# Learned estimates of DFT results for real and hypothetical materials

ML-r2SCAN with HSE06 band edges predicts that Zr on Lu's site in SrLu2O4 in Pnma (remark: further charges may be stable) has a transition level above valence band (0/-1) of 5.27 eV. ML-r2SCAN+rVV10 with HSE06 band edges predicts that carbon substituting for antimony (C(Sb)) in InSb in P63mc, #186 (remark: further charges may be stable) has a transition level above valence band (0/-1) of 0.02 eV. an ML model of the study of adsorption in HSE06 (starting from r2SCAN's structures) gives the (11-20) facet of Na2S2 in P-62m, #189 an adsorption energy of H by HSE06 of 0.35 eV. ML-r2SCAN+rVV10 gives Nb(110)/Re-ended rhenium diboride-structured ReB2(0001) (remark: this method failed a lab check) a work of separation of 5.34 J/m². ML-r2SCAN, with HSE06's ε∞ predicts that Ga4Zr3O12 in P4/nbm, #125 has a static dielectric constant of 19.6. ML-r²SCAN predicts that La3Pu2Cu3B60 in Cmce, #64 has a formation energy of -0.31 eV/atom. ML-r²SCAN gives Se and Ce on each other's sites in Ce2O2Se in P-3m1 (charge: 0) an energy to exchange two nearby atoms of 8.58 eV. ML-HSE gives AcCuClO6 in C2, #5 a predicted band gap of 3.30 eV. ML-r2SCAN with HSE06 band edges gives chlorine substituting for oxygen (Cl(O)) in Ba2Fe6O11 in Pnnm, #58 (in the growth limit that most favours this defect) (remark: further charges may be stable) a formation energy with Fermi level in mid gap of 1.44 eV. ML-r²SCAN predicts that Cu3AsTe4 in Pmn21, #31 has a formation energy of -0.04 eV/atom. ML-HSE predicts that the calcium self-interstitial (Ca(i)) in CaSe in Fm-3m, #225 (remark: further charges may be stable) has a transition level above valence band (+1/0) of 2.96 eV. ML-r²SCAN gives Sc2Al in P63/mmc, #194 a predicted band gap of 0.00 eV. ML-HSE gives Li2Sn2TeSe2 in R-3m, #166 a formation energy of -0.74 eV/atom. ML-RPBE predicts that the (1 0 0) facet of Mn3Ir in Pm-3n, #223 has an adsorption energy of CO by RPBE of -1.56 eV. an ML model of a dielectric-dependent hybrid + SOC predicts that the β-(AlxGa1−x)2O3 (x = 0.625)/β-Al0.25In0.25Ga1.5O3 interface, (−201) orientation, at the in-plane lattice constant of β-Ga2O3 (remark: this method failed a lab check) has a hole barrier from the first layer into the second of -0.39 eV. ML-r2SCAN with HSE06's shift predicts that amorphous Hf56Ti30Y14 oxynitride with 6% N (remark: a learned potential made the glass; this method failed a lab check) has a predicted Tauc gap of 3.92 eV. ML-r²SCAN gives the (1 1 2) facet of HfTaInB8 in C2/m, #12 a work function of 4.42 eV. ML-r2SCAN with HSE06's shift predicts that amorphous Hf45Fe30Sr25 oxide (remark: a learned potential made the glass; this method failed a lab check) has a predicted Tauc gap of 4.46 eV. ML-r²SCAN gives Ba3RhSe5 in R3m, #160 a plasma frequency of 1.65 eV. ML-r2SCAN+rVV10 gives Nb(110) on VN(110) (rock salt structure) (remark: this method failed a lab check) a work of separation of 4.39 J/m². ML-r²SCAN predicts that Sc9Mo4La in P63/mmc, #194 (remark: without LO-TO splitting) has a highest zone-center phonon frequency of 267 cm-1. ML-r2SCAN+rVV10 with HSE06 band edges gives the Ti2AlN(0001) [P63/mmc]/SiO2(01-11) [P3221] contact (remark: this method failed a lab check) an electron barrier of 2.27 eV. ML-r2SCAN, quasi-harmonic to first order predicts that Cu4Au2Zn in I4/mmm has a mean linear thermal expansion at 300 K by r2SCAN of 17.1 10⁻⁶/K. ML-r2SCAN+rVV10 gives Ge12B19Te32Se37 glass (remark: a learned potential made the glass) a density of 4.45 g/cm³.